Rb4TiO4 in P-1
functional: ML-DFT-r2SCAN
hole effective mass m$_p$*: 11.4 mₑ

NiY$_2$La in Cmcm, No. 63
functional: ML-DFT-r2SCAN
rigidity modulus: 18.8 GPa

GaP$_3$N$_6$ in P2$_1$/c, No. 14
functional: ML-DFT-r2SCAN
hole effective mass m$_p$*: 2.35 mₑ

Si(111) contacted by ScCo, with segregated Te
functional: ML-DFT-r2SCAN
γ$_{int}$: -0.01 J m⁻²

ThRh$_3$(100) [Pm-3m]/TlAgTe(100) [Pnma] junction
functional: ML-r2SCAN+rVV10
remark: this method failed a lab check
separation work: 2.28 J m⁻²

melt-quenched amorphous 77.3ZrO$_2$–22.7Y$_2$O$_3$ (mol%)
functional: ML-r2SCAN+rVV10
remark: a learned potential made the glass
volumetric mass density: 5.40 g/cm3

Mo$_2$InO$_7$F in P2/c, No. 13
functional: ML-DFT-r2SCAN
ε$_∞$: 4.29

Co$_2$TiLa in R-3m, No. 166
functional: ML-DFT-r2SCAN
enthalpy of formation: -0.06 eV per atom

ordered NbI$_{2.5}$Br$_{0.5}$ in Pmmn, No. 59
functional: ML-r2SCAN+rVV10
hole effective mass m$_p$*: 3.9 mₑ

GaK$_5$Ge$_2$ in P2$_1$/m, No. 11
functional: ML-DFT-r2SCAN
effective mass of electrons: 0.30 mₑ

AlGa2Ir3 in Pnnm
functional: ML-DFT-HSE06
estimated bandgap energy: 0.00 eV

amorphous Se72Al28 oxynitride with 45% N
functional: ML-r2SCAN+rVV10
remark: a learned potential made the glass
volumetric mass density: 3.94 g/cm3

Ga$_3$Cd$_{14}$Y$_2$ in R-3m, No. 166
functional: ML-DFT-r2SCAN
ω$_p$: 4.17 eV

SrO(100) [Fm-3m]/ScAlCO(10-11) [R-3m] junction
functional: ML-r2SCAN+rVV10
remark: this method failed a lab check
separation work: 1.31 J m⁻²

melt-quenched amorphous Mg$_{0.35}$Si$_{0.33}$La$_{0.24}$Ti$_{0.08}$O$_{1.057}$N$_{0.316}$
functional: ML-DFT-r2SCAN
remark: a learned potential made the glass
estimated band gap including tail states: 2.77 eV

Ga$_4$Pd$_2$Th$_2$Nd in C2/m, No. 12, neutral V$_{Th}$ defect, under thorium-rich conditions
functional: ML-DFT-r2SCAN
defect formation enthalpy ΔH$_f$: 3.50 eV

Os4BaAl6Mn in P2, (100) surface
functional: ML-DFT-r2SCAN
surface energy: 1.29 J m⁻²

PuBaCsO$_4$ in I-4, No. 82
functional: ML-DFT-r2SCAN
effective mass of electrons: 14.7 mₑ

ZnCuTe$_2$(112) surface in P-4m2, No. 115
functional: ML-RPBE
E$_{ads}$(C) from RPBE: 4.24 eV

Mg$_2$RaP$_2$ in I4/mmm, No. 139
functional: ML-DFT-HSE06
estimated bandgap energy: 1.51 eV

In$_2$Ca$_5$BaB$_4$P$_6$(010) surface in C2/m, No. 12, from the bulk band edges
functional: ML-DFT-HSE06
ionization potential (IP): 3.85 eV

WAl$_2$O$_6$ in P2/c, No. 13
functional: ML-DFT-HSE06
ε$_∞$: 4.20

melt-quenched amorphous 84SnO$_2$–11SiO$_2$–5ZnO (mol%)
functional: ML-DFT-r2SCAN
remark: a learned potential made the glass
static relative permittivity: 13.6

copper containing dissolved titanium at 500 kelvin
functional: ML-DFT-r2SCAN
Gibbs free energy of grain boundary segregation: -0.45 eV